Tc3Ir on amorphous HfO2 with 4.5 O/nm² between them | ML-r2SCAN (remark: a learned potential made the glass; this method failed a lab check) | EWF 4.74 eV
CuTa3 on amorphous HfSiO4 | ML-r2SCAN (remark: a learned potential made the glass; this method failed a lab check) | EWF 4.16 eV
W₃Bi/amorphous silica | ML-r2SCAN (remark: a learned potential made the glass; this method failed a lab check) | EWF 4.10 eV
largely disordered Zr3Tc on amorphous ZrO2 with 7 O/nm² between them | ML-r2SCAN (remark: a learned potential made the glass; this method failed a lab check) | EWF 3.51 eV
Ru₃Si/amorphous alumina | ML-r2SCAN (remark: a learned potential made the glass; this method failed a lab check) | EWF 4.49 eV
MgSi on amorphous HfO2 with 7 O/nm² between them | ML-r2SCAN (remark: a learned potential made the glass; this method failed a lab check) | EWF 3.53 eV
Cr3Os on amorphous Al2O3 | ML-r2SCAN (remark: a learned potential made the glass; this method failed a lab check) | EWF 4.19 eV
crystalline HfTaC2 on amorphous Al2O3 with 7 O/nm² between them | ML-r2SCAN (remark: a learned potential made the glass; this method failed a lab check) | EWF 4.13 eV
largely disordered V3Pd on amorphous Al2O3 with 7 O/nm² between them | ML-r2SCAN (remark: a learned potential made the glass; this method failed a lab check) | EWF 4.32 eV
largely disordered MoTl/amorphous hafnium oxide, interfacial oxygen 7 nm⁻² | ML-r2SCAN (remark: a learned potential made the glass; this method failed a lab check) | EWF 4.78 eV
Bi₃Zr/amorphous hafnium oxide | ML-r2SCAN (remark: a learned potential made the glass; this method failed a lab check) | EWF 3.92 eV
GaNb/amorphous alumina | ML-r2SCAN (remark: a learned potential made the glass; this method failed a lab check) | EWF 4.17 eV
crystalline Zr₃Mg/amorphous zirconia | ML-r2SCAN (remark: a learned potential made the glass; this method failed a lab check) | EWF 3.55 eV
Ba₃Sr/amorphous zirconia | ML-r2SCAN (remark: a learned potential made the glass; this method failed a lab check) | EWF 3.56 eV
titanium monoantimonide/amorphous silica | ML-r2SCAN (remark: a learned potential made the glass; this method failed a lab check) | EWF 4.31 eV
PbTi/amorphous zirconia | ML-r2SCAN (remark: a learned potential made the glass; this method failed a lab check) | EWF 3.85 eV